Estimates for ideal, clean interfaces

- trigonal Mg<sub>3</sub>Nb<sub>6</sub>O<sub>11</sub> (11-20) deposited on cubic SrO (100): surrogate r2SCAN+rVV10 work of separation 1.24 J/m²
- R-3m NaHoS2(10-14) on P-3m1 Pr2O2S(01-11): surrogate r2SCAN+rVV10 work of separation 1.11 J/m²
- pyrite CoS<sub>2</sub> (100) deposited on hexagonal Cd (0001): surrogate r2SCAN+rVV10 work of separation 0.74 J/m²
- C2/m TaTe2(20-1) on P63/mmc Hf(10-11): surrogate r2SCAN+rVV10 work of separation 2.04 J/m²
- L12 Ni<sub>3</sub>Si (100) deposited on cubic ScS (100): surrogate r2SCAN+rVV10 work of separation 2.7 J/m²
- cubic SrF<sub>2</sub> (110) deposited on ferroelectric orthorhombic HfO<sub>2</sub> (110): surrogate r2SCAN+rVV10 work of separation 1.3 J/m²
- Ni(111) on B-ended TaB2(0001) (aluminium diboride structure): surrogate r2SCAN+rVV10 (remark: this method has passed no lab check, and failed one on pairs that react) work of separation 4.43 J/m²
- Fddd TiSi2(001) on R-3 ScCl3(0001): surrogate r2SCAN+rVV10 (remark: this method failed a lab check: work of separation) work of separation 0.33 J/m²